# Machine-learning estimates for materials that may not exist (not calculations)

| Crystal | Space group | Method | Remark | Result |
|---|---|---|---|---|
| trigonal ThZr$_2$Se$_6$ | #164 | ML-r²SCAN+rVV10 | - | bulk modulus 31 GPa |
| Se$_{0.35}$Te$_{0.32}$Ge$_{0.17}$Sb$_{0.16}$ glass | - | an ML model of a learned potential | - | density 5.0 g/cm³ |
| Cu5Al | Cmmm | ML-DFT-r2SCAN | without LO-TO splitting | highest zone-center phonon frequency 305 cm-1 |
| stack of two Ni$_2$AsS$_2$ monolayers | - | ML-r²SCAN+rVV10 | this method failed a lab check | work of separation 0.45 J/m² |
| amorphous Al45Ni25Si20B10 oxide | - | ML-r²SCAN+rVV10 | a learned potential made the glass | density 3.2 g/cm³ |
| tetragonal PuZn$_2$Si$_3$H$_{11}$ | #92 | ML-DFT-r2SCAN | - | mean electron effective mass 16 m_e |
| orthorhombic F$_2$Cu$_5$Al | #55 | ML-DFT-r2SCAN | - | estimated band gap 0.0 eV |
| silicon yttrium aluminum oxynitride glass (Si$_{0.5}$Y$_{0.29}$Al$_{0.21}$O$_{1.384}$N$_{0.244}$) | - | ML-r²SCAN+rVV10 | a learned potential made the glass | Young's modulus 110 GPa |